Estimates, from a fitted model

# ML-estimated nanoindentation hardness [GPa]; ML-estimated shear modulus G [gigapascals]; ML-estimated enthalpy of formation [eV/atom]; ML-estimated bulk modulus [gigapascals]; ML-estimated highest phonon frequency [meV]
ZrRu₀.₉Ni₀.₁P: 10.7 99 -1.2 200 49.8
Ge₀.₂Sn₀.₈: 2.28 23.8 0.01 52 26.2
Ni₃O: 4.44 65 -0.45 180 56.8
HoFe₆Co₁₂: 4.50 72 -0.11 170 40.0
YbGa₂Se₂: 2.56 29.0 -1.1 51 28.2
Se₀.₂₁Pt₂.₇₉: 1.29 55 0.05 260 24.5
Fe₀.₉₁Ni₀.₀₉As: 7.5 80 -0.24 130 39.7
CsSnSe₂.₉₄S₀.₀₆: 0.84 7.6 -0.8 14 35.7
SrYCuS₃: 2.87 33.1 -1.9 62 36.9
MnAs₂: 4.86 53 -0.27 68 34.9
La0.2Ca0.8B6: 28.4 108 -0.44 170 155
Ga₂Ag₂TeSe₃: 1.94 17.3 -0.46 49 30.9
Bi₂O₀.₁₂Te₂.₈₈: 1.01 18.9 -0.19 36 21.9
hexagonal V₂InC (P6₃/mmc): 5.4 97 -0.38 170 80.3
FeAlCu2 (Fm-3m): 3.24 53 -0.12 130 37.6
BaScTlS3: 2.12 27.7 -1.9 46 41.4
Ta₀.₅₂V₀.₄₈C: 32.5 214 -0.65 310 88.9
Ba₄As₁.₉Te₀.₇: 1.77 16.6 -1.4 31 20.1
Tl6SbSe6: 0.54 7.4 -0.32 21 25.4
Eu₂Cd₂SnP₄: 3.81 32.3 -0.76 57 37.1
TbPdSi₃: 6.7 63 -0.70 120 48.2
YPd3B: 5.2 56 -0.71 150 64.7
Er6NiTe2: 2.89 26.9 -0.8 61 21.3
YbNi₂Si₂: 6.4 59 -0.75 140 50.2